Machine-learning estimates, not calculations

* P63/mmc Nb2AlC(0001) grown on P6/mmm YSi2(10-11): ML-predicted r2SCAN+rVV10 work of separation 3.8 J/m²
* R-3m Y2C(0001) on P42/mnm Ti2N(110): ML-predicted r2SCAN+rVV10 work of separation 2.2 J/m²
* Fd-3m CoAl2O4(100) on F-43m AlP(110): ML-predicted r2SCAN+rVV10 work of separation 3 J/m²
* C2 Ni5Ge3(100) grown on P213 PdGa(111): ML-predicted r2SCAN+rVV10 work of separation 3 J/m²
* Pnma Cr3C2(001) grown on P-62m TaN(10-11): ML-predicted r2SCAN+rVV10 work of separation 4.1 J/m²
* Re(0001)/SrVO3(110): ML-predicted r2SCAN+rVV10 (remark: this method has passed no lab check, and failed one on pairs that react) work of separation 1.6 J/m²
* I41md NbP(001) grown on P4/nmm BaHI(001): ML-predicted r2SCAN+rVV10 (remark: this method failed a lab check: work of separation) work of separation 1 J/m²
* Pm-3m LaMg(100) grown on P6/mmm YbSi2(11-21): ML-predicted r2SCAN+rVV10 work of separation 2.5 J/m²
* Pm-3m Sc3InN(110) grown on P-3m1 Co2AlSi2(01-11): ML-predicted r2SCAN+rVV10 work of separation 2.4 J/m²
* I4/m Hf5Te4(110) grown on R-3c LaCuO3(01-12): ML-predicted r2SCAN+rVV10 work of separation 4.9 J/m²
* P-43m Cu3VS4(110) grown on R-3c NdAlO3(10-14): ML-predicted r2SCAN+rVV10 work of separation 1 J/m²
* Cmcm ScGe2(001) grown on P-3m1 Ta2C(10-10): ML-predicted r2SCAN+rVV10 work of separation 4 J/m²